Estimates, from a fitted model

For each compound: ML-estimated electron work function [electron volts]; ML-estimated thermal conductivity [W/mK]; ML-estimated enthalpy of formation [eV/at.]; ML-estimated volume per atom V₀ [Å³]
Pr0.97Hf0.03 (space group Fm-3m): 2.96 7.8 -0.05 34
Zr0.63Cr0.37B (space group Pnma): 3.79 18 -0.80 11.5
Cu3Mg3As4: 4.30 3.1 -0.38 17.8
Cu0.4Au0.6: 5.07 200 -0.06 15.0
HgZnC4N4I4: 5.06 1.2 0.17 27
CsAs2Ru2: 1.89 8.0 -0.47 24
BeO0.1Te0.9: 5.10 14 -0.59 21
ZnCr2Te4: 4.87 2.2 -0.47 26
Cu3SiCSe2S: 5.13 1.6 -0.18 17.5
W2ZnS5: 5.01 5.8 -0.8 18.5
Na2RuCl6: 5.56 1.2 -1.4 24
Co0.92Ni0.08: 4.63 80 -0.01 11.2
K6Er2Tl2Se7: 3.66 0.72 -1.4 32
La0.14Sr0.86B6: 2.85 18 -0.46 10.6
La0.64Sr0.36B6 (space group Pm-3m): 2.54 54 -0.49 10.2
MgB6: 4.12 22 -0.18 8.4
Al3Sr5: 2.62 1.1 -0.20 37
Ca2O (space group Pn-3m): 2.92 78 -2.1 25
Cs2SeI6: 5.05 0.42 -0.77 43
Sb3Se4Br7: 5.09 0.61 -0.42 31
Zr0.6Ti0.4C0.96: 4.12 33 -1.0 12.2
BaNi: 2.29 3.3 -0.05 29
La0.09Ca0.91B6: 2.84 22 -0.44 10.3
HfSe0.83S1.17: 5.38 6.1 -1.7 23
NiCa: 2.93 47 -0.10 22
B0.4Hg0.6: 4.23 17 0.23 17.0
BaCaTeF: 3.05 4.6 -2.7 28
Ce0.6Sm0.4B6.2 (space group Pm-3m): 2.64 42 -0.53 9.9
La0.76Sr0.24B6: 2.53 65 -0.50 10.3
La3Ho2Si4Ni2: 3.03 2.6 -0.8 22
FeAsPt: 4.72 4.0 -0.29 14.7